Crystal; Functional; Remark; Result
Si0.03125Ge0.96875/Si0.5625Ge0.4375 on Si0.75Ge0.25(001); ML-HSE06 + SOC; this method failed a lab check; barrier height for electrons going from Si0.03125Ge0.96875 to Si0.5625Ge0.4375 -0.22 eV
In0.375Ga0.625As0.3125Sb0.6875/Al0.4375Ga0.5625As0.8125P0.1875 heterojunction grown on InP(001); ML-HSE06 + SOC; this method failed a lab check; barrier height for electrons going from In0.375Ga0.625As0.3125Sb0.6875 to Al0.4375Ga0.5625As0.8125P0.1875 0.21 eV
InAs1−xPx (x = 0.1875)/AlxGa1−xSb (x = 0.9375) heterojunction grown on GaSb(001); ML-HSE06 + SOC; this method failed a lab check; barrier height for electrons going from InAs0.8125P0.1875 to Al0.9375Ga0.0625Sb 1.32 eV
AlAs/InP heterojunction grown on InP(001); ML-HSE06 + SOC; this method failed a lab check; barrier height for electrons going from AlAs to InP -0.33 eV
In0.1875Ga0.8125As0.1875P0.8125/AlxGa1−xSb (x = 0.75) heterojunction grown on GaAs(001); ML-HSE06 + SOC; this method failed a lab check; barrier height for electrons going from In0.1875Ga0.8125As0.1875P0.8125 to Al0.75Ga0.25Sb -0.22 eV
HgxZn1−xTe (x = 0.6875)/MgSe1−xTex (x = 0.9375) heterojunction grown on CdTe(110); ML-HSE06 + SOC; this method failed a lab check; barrier height for electrons going from Hg0.6875Zn0.3125Te to MgSe0.0625Te0.9375 1.62 eV
In0.75Al0.25As0.8125P0.1875/InxGa1−xAs (x = 0.3125) heterojunction grown on In0.625Al0.375As(001); ML-HSE06 + SOC; this method failed a lab check; barrier height for electrons going from In0.75Al0.25As0.8125P0.1875 to In0.3125Ga0.6875As -0.26 eV
In0.1875Al0.125Ga0.6875As/Zn0.5625Mg0.4375S on GaAs(001); ML-HSE06 + SOC; this method failed a lab check; barrier height for electrons going from In0.1875Al0.125Ga0.6875As to Zn0.5625Mg0.4375S 0.38 eV
Si1−xSnx (x = 0.0625)/Si1−xSnx (x = 0.09375) heterojunction grown on Si(110); ML-HSE06 + SOC; this method failed a lab check; barrier height for electrons going from Si0.9375Sn0.0625 to Si0.90625Sn0.09375 -0.08 eV
In0.625Al0.375As0.625Sb0.375/In0.625Al0.0625Ga0.3125As0.75Sb0.25 heterojunction grown on GaSb(001); ML-HSE06 + SOC; this method failed a lab check; barrier height for electrons going from In0.625Al0.375As0.625Sb0.375 to In0.625Al0.0625Ga0.3125As0.75Sb0.25 -0.44 eV
AlAs/MgS1−xTex (x = 0.1875) heterojunction grown on AlP(001); ML-HSE06 + SOC; this method failed a lab check; barrier height for electrons going from AlAs to MgS0.8125Te0.1875 0.21 eV
GaSb/InxAl1−xAs (x = 0.5) heterojunction grown on InP(110); ML-HSE06 + SOC; this method failed a lab check; barrier height for electrons going from GaSb to In0.5Al0.5As -0.22 eV
In0.6875Al0.0625Ga0.25As/InxGa1−xAs (x = 0.875) heterojunction grown on InP(001); ML-HSE06 + SOC; this method failed a lab check; barrier height for electrons going from In0.6875Al0.0625Ga0.25As to In0.875Ga0.125As -0.13 eV
GaAs1−xPx (x = 0.3125)/AlAs1−xPx (x = 0.6875) heterojunction grown on In0.3125Al0.6875P(001); ML-HSE06 + SOC; this method failed a lab check; barrier height for electrons going from GaAs0.6875P0.3125 to AlAs0.3125P0.6875 -0.46 eV
AlAs0.0625P0.6875Sb0.25/AlxGa1−xAs (x = 0.1875) heterojunction grown on Ge(001); ML-HSE06 + SOC; this method failed a lab check; barrier height for electrons going from AlAs0.0625P0.6875Sb0.25 to Al0.1875Ga0.8125As 0.24 eV
MgS1−xTex (x = 0.75)/ZnxCd1−xTe (x = 0.0625) heterojunction grown on Hg0.625Zn0.375Te(110); ML-HSE06 + SOC; this method failed a lab check; barrier height for electrons going from MgS0.25Te0.75 to Zn0.0625Cd0.9375Te -0.54 eV
ZnxMg1−xSe (x = 0.8125)/AlAs1−xPx (x = 0.0625) heterojunction grown on Si(110); ML-HSE06 + SOC; this method failed a lab check; barrier height for electrons going from Zn0.8125Mg0.1875Se to AlAs0.9375P0.0625 -0.13 eV
Al0.9375Ga0.0625As0.6875P0.3125/In0.1875Ga0.8125As0.3125P0.6875 heterojunction grown on AlAs0.375P0.625(001); ML-HSE06 + SOC; this method failed a lab check; barrier height for electrons going from Al0.9375Ga0.0625As0.6875P0.3125 to In0.1875Ga0.8125As0.3125P0.6875 0.36 eV
Al0.9375Ga0.0625P0.0625Sb0.9375/AlAs1−xSbx (x = 0.9375) heterojunction grown on AlSb(110); ML-HSE06 + SOC; this method failed a lab check; barrier height for electrons going from Al0.9375Ga0.0625P0.0625Sb0.9375 to AlAs0.0625Sb0.9375 0.04 eV
CdxMg1−xSe (x = 0.8125)/Al0.875Ga0.125As0.1875Sb0.8125 heterojunction grown on InAs0.8125P0.1875(001); ML-HSE06 + SOC; this method failed a lab check; barrier height for electrons going from Cd0.8125Mg0.1875Se to Al0.875Ga0.125As0.1875Sb0.8125 1.04 eV
CdS1−xTex (x = 0.625)/In0.8125Al0.1875As0.4375P0.5625 heterojunction grown on GaAs(001); ML-HSE06 + SOC; this method failed a lab check; barrier height for electrons going from CdS0.375Te0.625 to In0.8125Al0.1875As0.4375P0.5625 0.24 eV
InAs/GaAs heterojunction grown on GaSb(001); ML-HSE06 + SOC; this method failed a lab check; barrier height for electrons going from InAs to GaAs 0.19 eV
InAs/In0.0625Al0.5625Ga0.375As0.4375Sb0.5625 heterojunction grown on AlAs0.375Sb0.625(001); ML-HSE06 + SOC; this method failed a lab check; barrier height for electrons going from InAs to In0.0625Al0.5625Ga0.375As0.4375Sb0.5625 1.15 eV
In0.6875Al0.3125As0.5625Sb0.4375/In0.875Ga0.125As0.875Sb0.125 heterojunction grown on In0.875Al0.125As(001); ML-HSE06 + SOC; this method failed a lab check; barrier height for electrons going from In0.6875Al0.3125As0.5625Sb0.4375 to In0.875Ga0.125As0.875Sb0.125 -0.62 eV